Machine-learning estimates, not calculations

1. m-HfO2, F occupying one O site with the Ni interstitial as its nearest neighbour: ML-estimated HSE06 (remark: shallow levels aren't counted) ε(-1/-3) measured down from the conduction band edge 0.06 eV